All values below are estimates from a machine-learned model of what the named method would give, not calculations or measurements. Some random noise has been added.

System: an interstitial Hf atom sitting between the Pt₂Ge film and the Si(100) surface (remark: an idealized interface); functional: ML-r²SCAN; dopant segregation energy (positive if the dopant prefers the semiconductor interior to every interface site): about -2.8 eV.
If you need the bulk-to-interface transfer energy (dopant energy at the best interface site minus that in the semiconductor) for interstitial Zr at the plane of contact between Mo and Si(100) (remark: an idealized interface), ML-r²SCAN gives -2.51 eV.
The ML-r²SCAN prediction for the segregation energy (dopant energy at the best interface site minus that inside the semiconductor) of P on the Si sublattice at the interface of a-Al₀.₉Mg₀.₁O₁.₄₅ on SiGe(100) (remark: an idealized interface; a learned potential made the glass) is -0.6 eV.
Using ML-HSE06, we find that the pair binding energy (positive if bound) for neutral defects for the Fe-vacancy pair (Fe$_{i}$–V$_{Ge}$) in diamond-cubic Ge (Fd-3m, cubic) is 3.5 eV.
The binding energy of the complex (energy released on pairing) for neutral defects obtained with ML-HSE06 for Au on Ga's site next to P on Sb's site in zinc-blende GaSb (F-43m) is 0.72 eV.
ML-HSE06 pair binding energy (neutral defects, positive = bound) for the complex formed by an O vacancy and O-site Te in zircon-type hafnium(IV) silicate: about 0.98 eV.
ML-HSE06 | iron in an interstitial position neighboring substitutional vanadium on the boron site in boron nitride (F-43m) | binding energy E_b for neutral pair from neutral constituents (positive = bound) | 1.3 eV
The binding energy (positive if they attract) (between neutral defects) for Ag on Ca's site next to P on F's site in CaF2 (Fm-3m), according to ML-HSE06, is 3.3 eV.
For the complex formed by a Mo interstitial and vanadium on a lattice site in Si-I, we find the ML-HSE06 binding energy (positive if they attract) (between neutral defects) to be 1.91 eV.
Modelling an interface between Be₅Au and Si(100) containing the Sn_Si substitutional defect (remark: an idealized interface) with ML-r²SCAN, one finds that the bulk-to-interface transfer energy (dopant energy at the best interface site minus that in the semiconductor) is -0.3 eV.
With the ML-r²SCAN+rVV10 functional, the relaxed film-substrate work of separation for the interface between Cu(001) and TiO2-terminated cubic perovskite-type BaTiO₃(001) containing an amount of O equivalent to 0.62 ML (remark: this method failed a lab check: a work of adhesion's change between two substrates) works out to 1.3 J m⁻².
According to ML-r²SCAN, the relaxed separation work for Rh(111) in contact with Ti-terminated 312 MAX-type Ti₃SiC₂(0001) across an interface containing H at a dose of 1.8e14 cm^-2 (remark: not checked against measurements) equals about 5.02 J m⁻².
For a system consisting of substitutional Mg on the Si site at the interface of Pt₂Si on Si(111) (remark: an idealized interface), the ML-r²SCAN interfacial dopant segregation energy is -1.3 eV.
If you need the E_b (positive = bound) for neutral defects for N(O)–Tiᵢ in cassiterite (tin(IV) oxide), ML-HSE06 gives 3.81 eV.
Question: For Mg on the Ge sublattice at the junction of Ti and Ge(110) (remark: an idealized interface), what is the interface segregation energy in ML-r²SCAN? Answer: about -1.97 eV.
For a complex of one vacancy and one Si and three As on adjoining lattice sites in Ge (remark: all defects neutral), the total vacancy-dopant binding energy at the ML-HSE06 level of theory is about 4.4 eV.
